Learned estimates of DFT results for real and hypothetical materials.

Formula & Symmetry & Functional & Result \\
\hline
CsTb$_{2}$AlPH$_{6}$F & P6$_{3}$mc, no. 186 & ML-DFT (r2SCAN) & hole effective mass m$_{h}$* in the (001) plane 0.86 m_e \\
La4AuSi3 & Pmm2 & ML-DFT (r2SCAN) & atomisation energy per atom including spin-orbit effects 4.90 eV per atom \\
La$_{2}$Ru$_{3}$Ge$_{5}$ & Pm, no. 6 & ML-DFT (r2SCAN) & minimum plasma frequency 1.05 eV \\
MnPt$_{6}$Zn & P4/mmm, no. 123 & ML-DFT (r2SCAN) & charge-current spin polarization P$_{j}$ 13 % \\